Values estimated by a neural network for known or invented materials (not first-principles results)

Within ML-r²SCAN, LaWN3 (R3c) is found to have an effective mass of electrons of 0.76 m_e. Within ML-r²SCAN, Ag10Sb4Pb3S16 (P-3m1, No. 164) is found to have an effective mass of electrons of 0.44 m_e. Within ML-r²SCAN, Gd2TlGaO6 (Pmc21) is found to have an effective mass of electrons of 0.43 m_e. Within ML-r2SCAN+U, PdGaCrO4 (P4122) is found to have an effective mass of electrons of 2.65 m_e. CaPt(BO3)2 (P21/m) was studied in ML-r²SCAN, where its effective mass of electrons equals 2.23 m_e. Li2RaFeV2O8 (C2/m) was studied in ML-r2SCAN+U, where its effective mass of electrons equals 3.8 m_e. Within ML-r2SCAN+U, ScTa4Fe3O16 (I4/mcm) is found to have an effective mass of electrons of 9.7 m_e. CeNa2Se2S (C2/m, No. 12) was studied in ML-r²SCAN, where its effective mass of electrons equals 41 m_e. NpPb2K3S6 (C2/m, No. 12) was studied in ML-r²SCAN, where its effective mass of electrons equals 11.2 m_e. Within ML-r2SCAN+rVV10, Na5InP6O18 (P-1) is found to have an effective mass of electrons of 1.41 m_e. Within ML-r2SCAN+U, Rb3P3O8 (P-3m1, No. 164) is found to have an effective mass of electrons of 0.85 m_e. CrSc3Mg2S8 (R-3m, No. 166) was studied in ML-r²SCAN, where its effective mass of electrons equals 0.99 m_e. Within ML-r²SCAN, ordered Cs1.5K0.5ScTlF6 (R3m, No. 160) is found to have an effective mass of electrons of 1.92 m_e. Within ML-r²SCAN, KCuGeS3 (P2221) is found to have an effective mass of electrons of 0.51 m_e. Within ML-r2SCAN+rVV10, TaH23C30Cl2O5 (P-1, No. 2) is found to have an effective mass of electrons of 11.5 m_e. Within ML-r2SCAN+rVV10, C14H12CoF2O6 (P2_1/c, No. 14) is found to have an effective mass of electrons of 11.2 m_e. Within ML-r2SCAN+rVV10, InCs9SI8 (Im-3m, No. 229) is found to have an effective mass of electrons of 0.78 m_e. Within ML-r2SCAN+U, VCuBiO5 (P-1, No. 2) is found to have an effective mass of electrons of 10.4 m_e. Ca2AgCoF8 (P-1) was studied in ML-r²SCAN, where its effective mass of electrons equals 18.1 m_e. KPa3O9 (Pm) was studied in ML-r²SCAN, where its effective mass of electrons equals 12.6 m_e. KNaSeF6 (P312) was studied in ML-r²SCAN, where its effective mass of electrons equals 2.54 m_e. Within ML-r2SCAN+rVV10, NiMn3O8·4H2O (P-1, No. 2) is found to have an effective mass of electrons of 3.3 m_e. Within ML-r2SCAN+rVV10, AgLi2RbCl4 (Cmcm, No. 63) is found to have an effective mass of electrons of 0.51 m_e. Tm4O8PCl (Pmn2_1, No. 31) was studied in ML-r²SCAN, where its effective mass of electrons equals 0.75 m_e. PrPO4 (I4_1/a, No. 88) was studied in ML-r²SCAN, where its effective mass of electrons equals 4.4 m_e. Ta2PbO6 (P-1, No. 2) was studied in ML-r²SCAN, where its effective mass of electrons equals 1.92 m_e. Within ML-r2SCAN+rVV10, C3H8BrNPd (P2_1/c, No. 14) is found to have an effective mass of electrons of 3.4 m_e. Si14H14ClNB5 (P21) was studied in ML-r2SCAN+rVV10, where its effective mass of electrons equals 2.02 m_e. Within ML-r²SCAN, CeNa2F6 (P321, No. 150) is found to have an effective mass of electrons of 48 m_e. HgNa2Cl4 (Fd-3m, No. 227) was studied in ML-r2SCAN+rVV10, where its effective mass of electrons equals 0.47 m_e. Rb9K3Cs3FrH16 (I2_13, No. 199) was studied in ML-r2SCAN+rVV10, where its effective mass of electrons equals 0.69 m_e. Within ML-r2SCAN+rVV10, MoCu2Se4 (P-42m, No. 111) is found to have an effective mass of electrons of 1.31 m_e.